Predictions of a model fitted to DFT for real and hypothetical materials

ML-r2SCAN run on amorphous Te65Ti35 oxide (remark: a learned potential made the glass) finished: total dielectric constant (electronic + ionic) = 24.1
an ML model of a dielectric-dependent hybrid+SOC run on YScO₃/SrSnO₃ interface on SrTiO₃(001) (remark: this method failed a lab check) finished: conduction band step from YScO₃ to SrSnO₃ = -2.95 eV
ML-r2SCAN+rVV10 run on Fdd2 Ag2O3(010) on Fm-3m HfO2(111) (remark: this method failed a lab check) finished: interfacial work of separation = 1.62 J/m^2
ML-r2SCAN run on tetragonal PdBiTc₂Al₂Zr [I4/mmm] finished: plasma frequency ωp = 3.63 eV
ML-r2SCAN run on La2GaAs [Cmcm], (111) surface finished: vacuum work function = 3.09 eV
ML-r2SCAN on a learned potential's paths run on tetragonal SnCoFe₂C [P4/mmm], C diffusion via vacancies, path: the easiest finished: migration barrier Em = 2.72 eV
ML-r2SCAN run on CuAu3Al2 [Imma] finished: plasma frequency ωp = 6.46 eV
ML-r2SCAN run on tetragonal CuAl₃ [P4/mmm], (101) slab finished: surface formation energy = 1.01 J/m^2
ML-r2SCAN+rVV10 run on Sr3Al2P4 [Pnma], (101) surface, from the bulk band edges finished: E_vac − E_VBM = 3.38 eV
ML-HSE06+SOC run on In₀.₈₁₂₅Al₀.₁₈₇₅P₀.₈₇₅Sb₀.₁₂₅/Zn₀.₅Cd₀.₅Se interface on In₀.₂₅Ga₀.₇₅As(001) (remark: this method failed a lab check) finished: conduction band step from In₀.₈₁₂₅Al₀.₁₈₇₅P₀.₈₇₅Sb₀.₁₂₅ to Zn₀.₅Cd₀.₅Se = -0.29 eV
ML-r2SCAN run on BiInN2 [Pnma], Bi and In on each other's sites, charge: 0 finished: defect formation energy E_form of a closely spaced antisite pair = 1.37 eV
ML-r2SCAN with HSE06's shift run on amorphous Zr-B-Y-O-N (cation ratio Zr:B:Y = 87:9:4, N/(N+O) = 0.59) (remark: a learned potential made the glass; this method failed a lab check) finished: estimated Eg (Tauc) = 2.90 eV
ML-r2SCAN run on triclinic SnZnAg₂SeS₃ [P1] (remark: without LO-TO splitting) finished: maximum zone-center phonon frequency (no LO-TO splitting) = 335 cm^-1
ML-HSE06 with spin-orbit coupling where it matters, over all directions run on AgPO3 [R-3c] finished: average electron effective mass = 0.50 m_0
ML-r2SCAN+rVV10 run on orthorhombic Pb₈C₁₆Se₂₁O₃ [Cmc2₁] finished: hole effective mass = 1.68 m_0
ML-r2SCAN run on amorphous Si85B8Zr7 oxynitride with 27% N (remark: a learned potential made the glass) finished: total dielectric constant (electronic + ionic) = 5.51
ML-r2SCAN+rVV10 run on ErMg(100) [Pm3̄m] deposited on Nb₅N₆(0001) [P6₃/mcm] (remark: this method failed a lab check) finished: interfacial work of separation = 3.44 J/m^2
ML-r2SCAN run on rhombohedral RuRa₄S₆ [R3̄c] (remark: without LO-TO splitting) finished: maximum zone-center phonon frequency (no LO-TO splitting) = 301 cm^-1
ML-r2SCAN run on InAs(100) with a Ta₂Co overlayer finished: energy per unit interface area = 0.65 J/m^2
ML-r2SCAN with HSE06 band edges run on ZnSe(001) with a NbB overlayer (remark: this method failed a lab check) finished: Schottky barrier height for electrons = 1.19 eV
ML-r2SCAN+rVV10 run on MgO(100) [Fm3̄m] deposited on Ag₂MgZrSe₄(100) [I4̄] (remark: this method failed a lab check) finished: interfacial work of separation = 0.24 J/m^2
ML-r2SCAN run on amorphous La59Ba41 oxynitride with 26% N (remark: a learned potential made the glass) finished: total dielectric constant (electronic + ionic) = 23.2
ML-r2SCAN with hybrid band edges run on amorphous In₀.₇Ti₀.₃O₁.₆₅/Ge (remark: a learned potential made the glass; this method failed a lab check) finished: conduction band discontinuity (barrier for electrons) = 0.14 eV
ML-r2SCAN with HSE06 band edges run on orthorhombic AlBN₂ [Cmc2₁], N self-interstitial (remark: further charges may be stable) finished: (−/0) defect level above the top of the valence band = 2.05 eV